Surrogate-model predictions

| compound | method | remark | work of separation [J/m²] |
|---|---|---|---|
| Pm-3m TbMg(111) on Pm-3m PbTiO3(100) | ML-r2SCAN+rVV10 | this method failed a lab check: work of separation | 2.95 |